Machine-learning estimates, not calculations

Fm-3m HfN(100) on P-3m1 MgCl2(0001) was studied in surrogate r2SCAN+rVV10 (remark: this method failed a lab check: work of separation), where its work of separation W_sep equals 0.6 J m⁻². trinickel silicide (110) (Pm-3m)/SrMg2N2(10-11) (P-3m1) was studied in surrogate r2SCAN+rVV10 (remark: this method failed a lab check: work of separation), where its work of separation W_sep equals 2 J m⁻². Within surrogate r2SCAN+rVV10, SrHg(100) (Pm-3m)/tetrapalladium sulfide (001) (P-42_1c) is found to have a work of separation W_sep of 2.8 J m⁻². Within surrogate r2SCAN+rVV10, LaCuO3(01-12) (R-3c)/nickel antimonide (10-11) (P6_3/mmc) is found to have a work of separation W_sep of 2.6 J m⁻². CuAu(101) deposited on lithium tantalate (10−10) was studied in surrogate r2SCAN+rVV10 (remark: this method failed a lab check: a work of adhesion's change between two substrates), where its work of separation W_sep equals 0.8 J m⁻². Within surrogate r2SCAN+rVV10, Cmcm YSi(001) on P4/mmm PdHg(111) is found to have a work of separation W_sep of 2.6 J m⁻². hafnium germanate (001) (I4_1/a)/aluminum arsenate (10-12) (P3_121) was studied in surrogate r2SCAN+rVV10, where its work of separation W_sep equals 1.7 J m⁻². Within surrogate r2SCAN+rVV10, bismuth oxyfluoride (001) (P4/nmm)/germanium selenide (001) (Pnma) is found to have a work of separation W_sep of 0.2 J m⁻².